Machine-learning estimates for materials that may not exist (not calculations)

amorphous ITZO (Zn:Sn:In = 71:16:13) by ML-r²SCAN (remark: a learned potential made the glass) => static dielectric constant ε0 14.0